| Compound | Symmetry | Functional | Im ε_inter at ħω = 3 eV |
|---|---|---|---|
| ZrCd | #63 | ML-r²SCAN | 11.6 |
| Au8AlBi2 | #12 | ML-r²SCAN | 10.3 |
| CaY2Hf4Al2 | #191 | ML-r²SCAN | 11.9 |
| Sr2IrPdAl | #44 | ML-r²SCAN | 9.2 |
| Ti3VGe2C2 | P3m1 | ML-r²SCAN | 15.3 |
| BeMg4Ag15 | #123 | ML-r²SCAN | 4.58 |
| Sr8Sc16Ag7Ru | #187 | ML-r²SCAN | 7.17 |
| Mg3Zr9Te8P4 | #11 | ML-r²SCAN | 10.3 |
| ErMgZrGa | P4/mbm | ML-r²SCAN | 13.0 |
| ScHf4 | #74 | ML-r²SCAN | 15.6 |
| ScPd2Ga3 | #63 | ML-r²SCAN | 13.6 |
| La2Sc3Si15Rh10 | #6 | ML-r²SCAN | 16.2 |
| TiMnSi | #129 | ML-r²SCAN | 14.4 |
| SrRh2As2 | #46 | ML-r²SCAN | 10.2 |
| Hf5TaMo4Re2 | #38 | ML-r²SCAN | 20.3 |
| Pd2Pt3In | #166 | ML-r²SCAN | 10.7 |
| Zr3Ag2Mg4 | P-3m1 | ML-r²SCAN | 11.5 |
| VRh5Ga4 | Cmmm | ML-r²SCAN | 17.0 |
| TiNi2Ru | #62 | ML-r²SCAN | 26.1 |
| Ca2NiPdAs2 | #25 | ML-r²SCAN | 7.76 |
| Cu6TiNbS8 | #115 | ML-r²SCAN | 4.21 |
| Sn2Bi6TeAu2Se8 | #10 | ML-r²SCAN+rVV10 | 19.9 |
| Sc2TiAlH | #123 | ML-r²SCAN | 12.0 |
| Ca2ZnIn3 | #69 | ML-r²SCAN | 11.1 |
| CuRh3Cd2 | #65 | ML-r²SCAN | 11.1 |
| Y2IrZn16 | R3m | ML-r²SCAN | 16.8 |
| Li2Ag5Ge3Pd5 | #10 | ML-r²SCAN | 8.7 |
| Y2Zn2Te | R-3m | ML-r²SCAN | 8.5 |
| ZrTa2BC | #63 | ML-r²SCAN | 14.7 |
| BaV2Sb2 | #11 | ML-r²SCAN | 12.1 |
| Sr2AuGe5 | #63 | ML-r²SCAN | 15.5 |
| LaAuIn4 | #63 | ML-r²SCAN | 13.9 |